Calculated results with some random noise added

## polar orthorhombic HfO2, interstitial O next to interstitial O
approximate HSE06 results
remark: O_i–O_i(-4) may not be converged
binding energy (Fermi level at the conduction band's bottom): 0.31 eV